Estimated by a model fitted to DFT

ML-estimated r²SCAN+rVV10 run on orthorhombic TaNi₃(100) on cubic Cu(110) finished: ideal work of separation = 3.58 J/m2
ML-estimated r²SCAN+rVV10 run on tetragonal TiGa₃(101) on cubic AuZn(110) finished: ideal work of separation = 2.42 J/m2
ML-estimated r²SCAN+rVV10 run on cubic Ta₃Al₂C(110) on cubic Rb₂PbCl₆(110) (remark: this method failed a lab check: work of separation) finished: ideal work of separation = 1.99 J/m2
ML-estimated r²SCAN+rVV10 run on cubic Au(111) on trigonal Pr₂O₂S(011̄1) (remark: this method failed a lab check: work of separation) finished: ideal work of separation = 0.89 J/m2
ML-estimated r²SCAN+rVV10 run on rhombohedral YI₃(0001) on tetragonal CaCrO₄(100) finished: ideal work of separation = 0.27 J/m2
ML-estimated r²SCAN+rVV10 run on I4/mcm Mo2B(101) on P4/mmm FePt(001) finished: ideal work of separation = 5.13 J/m2
ML-estimated r²SCAN+rVV10 run on Ag(001) on AlN(10−10) (wurtzite structure) (remark: this method failed its lab check) finished: ideal work of separation = 1.5 J/m2
ML-estimated r²SCAN+rVV10 run on cubic GaAs(111)A on cubic GaP(111)B finished: ideal work of separation = 2.51 J/m2
ML-estimated r²SCAN+rVV10 run on Pm-3m TbMg(110) on P63/mmc Hf(10-10) finished: ideal work of separation = 2.42 J/m2
ML-estimated r²SCAN+rVV10 run on hexagonal NbGe₂(0001) on hexagonal YB₂(101̄1) finished: ideal work of separation = 2.63 J/m2
ML-estimated r²SCAN+rVV10 run on cubic ThN(100) on hexagonal Ho(0001) finished: ideal work of separation = 2.33 J/m2
ML-estimated r²SCAN+rVV10 run on monoclinic CuAl(101̄) on tetragonal Ti₄O₅(100) finished: ideal work of separation = 2.06 J/m2